- SnN7 [C2]: ML-r²SCAN+rVV10 predicted band gap Eg 1.91 eV
- Sr2PaO4 [Pbam]: ML-GW (G0W0 from r²SCAN) predicted band gap Eg 1.26 eV
- LiZrTe2 (310) surface [I41/amd]: ML-r2SCAN workfunction 3.90 eV
- Si0.25Ge0.6875Sn0.0625/AlAs heterostructure, strained to Si0.5Ge0.5 (001): ML-HSE06 + SOC (remark: this method failed a lab check) conduction band lineup (AlAs measured from Si0.25Ge0.6875Sn0.0625) -0.11 eV
- LaCaB5O10 [P21/c]: ML-r2SCAN ε∞ 3.03
- Mg2Zn3Cu2As2S6O3 [P1], at 300 K: ML-r2SCAN lattice thermal conductivity κ_pure of isotopically pure material 2.33 W/m-K
- IrPd8Pt8Rh3 [P2221]: ML-r2SCAN predicted band gap Eg 0.00 eV
- La2Nb2O7F2 [C2/m]: ML-r2SCAN ε∞ 4.27
- amorphous Ti77Hf11P12: ML-r2SCAN (remark: a learned potential made the glass) formation energy -0.25 eV/atom
- Zr8Sn2C3N [P-1]: ML-r2SCAN shear modulus of elasticity 85 GPa
- Ti5Si5Se4S [Pnma]: ML-r2SCAN compression modulus 109 GPa
- a-Sc0.9Pr0.1O1.5/GaN heterojunction: ML-r²SCAN with hybrid band edges (remark: a learned potential made the glass; this method failed a lab check; 4f levels left out) conduction-edge offset (Sc0.9Pr0.1O1.5 relative to GaN) 1.68 eV
- Ag5Rh4Zn2 [C2/m], (31-2) surface: an ML model of the study of adsorption in HSE06+D4 (starting from r²SCAN's structures) ΔE_ads of H (HSE06-D4) -0.73 eV
- NbB2PO8 [P-1]: ML-r²SCANh static dielectric constant ε0 8.5
- LiThAgAs2 [P3m1]: ML-HSE06 predicted band gap Eg 1.39 eV
- GdCuOTe [P4/nmm]: ML-r2SCAN static dielectric constant ε0 19.7
- Bi(0001) on BaO-terminated cubic perovskite-type BaSnO3(001): ML-r²SCAN+rVV10 (remark: this method failed a lab check) ideal work of separation 0.36 J/m^2
- Ho5SiTe4 [I4/m]: ML-r2SCAN compression modulus 66 GPa
- V2Rh3Si (110) surface [Cmmm]: ML-r2SCAN workfunction 4.34 eV
- amorphous Hf51Al28As21 oxynitride with 50% N: ML-r2SCAN (remark: a learned potential made the glass) static dielectric constant 18.6
- NaCu2AlS4 [I-42m]: ML-r²SCAN+rVV10 predicted band gap Eg 0.00 eV
- interface between crystalline Zr3TiC4 and a-Al2O3: ML-r2SCAN (remark: a learned potential made the glass; this method failed a lab check) effective work function of the metal on the dielectric 4.31 eV
- LiYS2 [R-3m], N atom occupying a S lattice site (N_S): an ML model of the study of a defect (r²SCAN+rVV10, against HSE06's band edges) (remark: further charges may be stable) E_f(defect) at EF = (EV + EC)/2 for the most favorable chemical potentials 1.43 eV
- TaNi2 contact on Si(100): ML-r2SCAN specific interface energy γi 0.11 J/m^2